Surrogate-model predictions

1. zinc-blende InP in F-43m, complex of Ni on the In site and Y replacing an In atom: ML-estimated HSE06 (remark: shallow levels aren't counted) 0/-1 level, VBM-referenced 0.33 eV
2. GaN, S interstitial with charge -2, wurtzite: surrogate r2SCAN rate-limiting migration barrier 1.29 eV
3. monoclinic HfO2 in P21/c, Y on Hf's site next to interstitial Ni: surrogate HSE06 (remark: shallow levels aren't counted) +2/+1 level, VBM-referenced 1.31 eV
4. monoclinic ZrO2, Li atom occupying a Zr site next to W on the Zr site: ML-estimated HSE06 binding energy of the complex formed via Li_Zr(0) + W_Zr(+2) → Li_Zr–W_Zr(+2) 0.4 eV
5. BN, I in interstitial configuration, q = -1, hexagonal: ML-predicted r2SCAN migration barrier 0.26 eV
6. A-La2O3, complex of one Be atom in place of a host La atom and the Y_La substitutional defect at nearest-neighbour separation: ML-estimated HSE06 (remark: shallow levels aren't counted) transition level above valence band (+1/-1) 1.1 eV
7. zinc-blende GaSb in F-43m, phosphorus substituting for antimony paired with silicon on the gallium site: estimated HSE06 stabilization energy of the pair in P_Sb(0) + Si_Ga(+1) → P_Sb–Si_Ga(+1) -0.08 eV
8. ceria (CeO2) in Fm-3m, Re_Ce-V_Ce pair: surrogate HSE06 (remark: shallow levels aren't counted) +3/+2 level below the conduction band minimum 2.75 eV
9. silicon, S_Si substitutional defect with the Mn interstitial as its nearest neighbour: surrogate HSE06 complex binding energy, S_Si(+1) + Mn_i(+1) → S_Si–Mn_i(+2) 0.78 eV
10. beta-Ga2O3 in C2/m, P on Ga's site next to Zn on Ga's site: surrogate HSE06 (remark: shallow levels aren't counted) transition level above valence band (+1/-1) 4.1 eV
11. θ-Al2O3, Si on the Al site paired with Ti replacing an Al atom: estimated HSE06 (remark: shallow levels aren't counted) position of the 0/-1 level above the VBM 6.47 eV
12. alpha-quartz SiO2, Y substituting for Si paired with interstitial Fe: ML-predicted HSE06 binding energy for Y_Si(-1) + Fe_i(+1) → Y_Si–Fe_i(0) 1.64 eV